# A fitted model's guesses for known or invented materials (not simulated directly)

With ML-r²SCAN with HSE06's shift, we obtain for melt-quenched amorphous Si0.7Zr0.3O2 (remark: a learned potential made the glass; this method failed a lab check) a predicted Tauc optical gap of 5.88 eV.

With ML-r²SCAN with HSE06's shift, we obtain for amorphous As78Sc22 oxide (remark: a learned potential made the glass; this method failed a lab check) a predicted Tauc optical gap of 4.76 eV.

Calculations on melt-quenched amorphous Si0.74Al0.14P0.12O1.99 with ML-r²SCAN with HSE06's shift (remark: a learned potential made the glass; this method failed a lab check) yield a predicted Tauc optical gap of 7.41 eV.

Calculations on melt-quenched amorphous Zr0.55Ga0.35La0.1O1.775 with ML-r²SCAN with HSE06's shift (remark: a learned potential made the glass; this method failed a lab check) yield a predicted Tauc optical gap of 5.16 eV.

Calculations on melt-quenched amorphous SiZrOxNy (Si:Zr = 85:15, O:N = 23:77) with ML-r²SCAN with HSE06's shift (remark: a learned potential made the glass; this method failed a lab check) yield a predicted Tauc optical gap of 3.58 eV.

Calculations on amorphous Ni52Zr48 oxide with ML-r²SCAN with HSE06's shift (remark: a learned potential made the glass; this method failed a lab check) yield a predicted Tauc optical gap of 4.59 eV.

Calculations on melt-quenched amorphous Al0.68Ti0.13Zr0.12Sr0.07O1.59 with ML-r²SCAN with HSE06's shift (remark: a learned potential made the glass; this method failed a lab check) yield a predicted Tauc optical gap of 4.50 eV.

With ML-r²SCAN with HSE06's shift, we obtain for melt-quenched amorphous Ag0.09Si0.08Sb0.36Se0.47 (remark: a learned potential made the glass; this method failed a lab check) a predicted Tauc optical gap of 0.86 eV.

Calculations on melt-quenched amorphous La0.5Y0.39Ba0.11O1.445 with ML-r²SCAN with HSE06's shift (remark: a learned potential made the glass; this method failed a lab check) yield a predicted Tauc optical gap of 4.88 eV.

Calculations on amorphous Hf38Sc36Ta26 oxide with ML-r²SCAN with HSE06's shift (remark: a learned potential made the glass; this method failed a lab check) yield a predicted Tauc optical gap of 5.00 eV.

Calculations on melt-quenched amorphous Si0.41W0.36Zr0.23O2.36 with ML-r²SCAN with HSE06's shift (remark: a learned potential made the glass; this method failed a lab check) yield a predicted Tauc optical gap of 4.44 eV.

Calculations on melt-quenched amorphous Nb0.2Si0.34As0.28Sb0.18 with ML-r²SCAN with HSE06's shift (remark: a learned potential made the glass; this method failed a lab check) yield a predicted Tauc optical gap of 1.34 eV.

With ML-r²SCAN with HSE06's shift, we obtain for amorphous Ti42Hf29Co19Ta10 oxide (remark: a learned potential made the glass; this method failed a lab check) a predicted Tauc optical gap of 4.15 eV.

Calculations on melt-quenched amorphous SiLaOxNy (Si:La = 73:27, O:N = 82:18) with ML-r²SCAN with HSE06's shift (remark: a learned potential made the glass; this method failed a lab check) yield a predicted Tauc optical gap of 5.35 eV.

With ML-r²SCAN with HSE06's shift, we obtain for melt-quenched amorphous Ti0.66Hf0.34O2 (remark: a learned potential made the glass; this method failed a lab check) a predicted Tauc optical gap of 4.12 eV.

Calculations on melt-quenched amorphous Ta0.83Nb0.17O2.5 with ML-r²SCAN with HSE06's shift (remark: a learned potential made the glass; this method failed a lab check) yield a predicted Tauc optical gap of 4.46 eV.

Calculations on melt-quenched amorphous Zr0.61In0.19Hf0.2O1.905 with ML-r²SCAN with HSE06's shift (remark: a learned potential made the glass; this method failed a lab check) yield a predicted Tauc optical gap of 4.81 eV.

Calculations on amorphous Si58P34Al8 oxide with ML-r²SCAN with HSE06's shift (remark: a learned potential made the glass; this method failed a lab check) yield a predicted Tauc optical gap of 7.65 eV.

Calculations on amorphous Hf86Sc14 oxynitride with 50% N with ML-r²SCAN with HSE06's shift (remark: a learned potential made the glass; this method failed a lab check) yield a predicted Tauc optical gap of 3.21 eV.

With ML-r²SCAN with HSE06's shift, we obtain for melt-quenched amorphous Al0.62Ba0.22Si0.16O1.47 (remark: a learned potential made the glass; this method failed a lab check) a predicted Tauc optical gap of 5.78 eV.

Calculations on melt-quenched amorphous Ga0.28Te0.32Se0.4 with ML-r²SCAN with HSE06's shift (remark: a learned potential made the glass; this method failed a lab check) yield a predicted Tauc optical gap of 0.96 eV.

Calculations on melt-quenched amorphous AlBTaOxNy (Al:B:Ta = 40:37:23, O:N = 90:10) with ML-r²SCAN with HSE06's shift (remark: a learned potential made the glass; this method failed a lab check) yield a predicted Tauc optical gap of 4.57 eV.

Calculations on amorphous Sb29Ge20Y15S36 with ML-r²SCAN with HSE06's shift (remark: a learned potential made the glass; this method failed a lab check) yield a predicted Tauc optical gap of 0.88 eV.

With ML-r²SCAN with HSE06's shift, we obtain for amorphous Si55La32Sr13 oxide (remark: a learned potential made the glass; this method failed a lab check) a predicted Tauc optical gap of 6.38 eV.